AlIr4Cd (space group F-43m) by ML-r2SCAN meta-GGA => ρ(300 K) 63 μΩ-cm